Estimates, from a fitted model

# ML-estimated formation enthalpy [eV/atom]; ML-estimated volume per atom [Å³]; ML-estimated θ_D [K]; ML-estimated coefficient of linear thermal expansion [10⁻⁶ K⁻¹]; ML-estimated thermal conductivity [W/(m K)]
CoI3: -0.26 33.9 122 29 1.1
Gd₃Cr: -0.04 27.6 195 13 4.0